Estimates, from a fitted model

# ML-estimated formation enthalpy [eV/atom]; ML-estimated Debye temperature [K]; ML-estimated highest Γ-point phonon frequency [cm^-1]; ML-estimated average atomic volume [Å³ per atom]; ML-estimated bulk modulus B [GPa]
Pd3As2Se2: -0.39, 200, 266, 18.8, 77
Cs-Ga compound Cs5Ga19: -0.22, 230, 219, 25, 36.4
manganese ruthenium bromide (MnRuBr6): -0.68, 140, 276, 29, 13.2
thallium gold selenide (TlAuSe): -0.21, 110, 189, 26, 27.1
cesium silver cerium chloride (Cs2AgCeCl6): -2.21, 160, 255, 32, 24.7
Ca-Bi compound CaBi (Fm-3m, no. 225): -0.89, 160, 153, 32, 36.5
terbium erbium oxide (Tb1.95Er0.05O3) (Pnma, no. 62): -3.85, 390, 603, 15.2, 147
Tl2Ni4As4O15: -1.38, 350, 911, 13.1, 60
GaCoO3 (Pnma): -1.75, 580, 706, 9.1, 227
SrNb3I17: -0.64, 110, 229, 40, 11.5
Zn(AsF6)2 (zinc hexafluoroarsenate): -2.30, 240, 804, 13.5, 18.5
cerium gallium selenide (CeGa3Se6): -1.15, 220, 284, 25, 44.5
strontium cerium cobalt nitride (Sr5CeCo2N6): -0.94, 320, 760, 18.1, 76
nickel germanide (Ni5Ge2): -0.29, 390, 302, 11.7, 185
H4SiO4: -1.74, 460, 3282, 9.2, 28.9
La6Gd4Se7O8: -3.19, 280, 445, 21, 85
CaSn(PrO3)2: -3.18, 430, 651, 14.0, 140
FeI3: -0.30, 120, 214, 36, 12.8
Ag12As4S13: -0.16, 140, 366, 21, 28.6
NI3: 0.35, 100, 793, 37, 8.4
LaAg2: -0.27, 170, 137, 24, 60
lithium iron fluoride (LiFeF4): -2.77, 460, 622, 11.1, 61
lithium manganese magnesium oxide (Li1.02Mn0.8Mg0.2O2): -2.26, 630, 621, 8.9, 128
V2Cd2Se3O12: -1.52, 310, 920, 13.9, 51
SmGdTaFeO7: -3.17, 430, 793, 12.4, 171
YHf2: -0.07, 230, 149, 26, 74
yttrium thulium nitride (Y0.1Tm0.9N): -2.02, 490, 485, 14.0, 185
Ta3N: -0.74, 330, 618, 14.4, 264
YH: -0.62, 380, 911, 16.8, 66
CsSe: -1.15, 120, 212, 44, 13.7
GaBTe3 (R-3c, no. 167): -0.19, 180, 772, 28, 28.6
MgH (magnesium monohydride): -0.12, 560, 931, 12.1, 43.4